formula  space group  case  method  remark  result
Sc4MoSnB8Se  P3m1  -  ML-r²SCAN  -  predicted electronic band gap 0.00 eV
Rb3Lu2NbCdSe8  P-1  V_Se  an ML model of the study of a defect (r2SCAN+rVV10, against HSE06's band edges)  further charges may be stable  energy of formation of the defect with the Fermi energy at the gap centre, in the growth limit that favours it 0.82 eV
amorphous SiO2-Ta2O5-La2O3 (molar ratio 71.8:23.1:5.1)  -  -  an ML model of a learned potential  -  mass density (ρ) 4.31 g/cm3
AuIn2(111)/monolayer WSSe (Se side down)  -  -  ML-r2SCAN+rVV10 with HSE06 band edges  this method failed a lab check  Schottky barrier height for electrons 0.87 eV
3C-SiC covered by a-B2Si2O7  -  -  ML-r2SCAN with hybrid band edges  a learned potential made the glass; this method failed a lab check  conduction-band offset ΔE_c (barrier for electrons) 4.11 eV
NaGeSbO5  C2/c  -  ML-r²SCAN  -  bulk elastic modulus 102 GPa
double-layer As4Te3Se3  -  -  ML-r2SCAN+rVV10  this method failed a lab check  work of separation W_sep 0.332 J m⁻²
amorphous MgO-Y2O3-SiO2-TiO2 (molar ratio 53.5:16.3:19.8:10.5)  -  -  ML-r²SCAN  a learned potential made the glass  per-atom formation energy -3.20 eV per atom
BaBiZnVO6 (100) surface  Pnma  -  ML-r²SCAN  -  IP 6.25 eV
mercury(II) sulfide (HgS)  F-43m  F_S  ML-r2SCAN+rVV10 with HSE06 band edges  further charges may be stable  donor level (0/+1) above E_v 0.38 eV
CuScO3  R3c  -  ML-r²SCAN  -  average electron effective mass 4.0 m₀
amorphous Ge27In5Se35S33  -  -  ML-r2SCAN+rVV10  a learned potential made the glass  energy of formation ΔE_f -0.25 eV per atom
YMgPO  R-3m  -  ML-HSE06  -  high-frequency dielectric constant 6.08
BaGa4O7  C2/c  -  ML-G0W0 with spin-orbit coupling  -  predicted electronic band gap 5.27 eV
Mg3CrN4 (21-30) surface  P63mc  -  ML-r²SCAN  -  surface energy per unit area 1.42 J m⁻²
K2B2  P63/mmc  -  ML-r2SCAN, averaged at 300 K, over all directions  -  avg. m_h* 1.41 m₀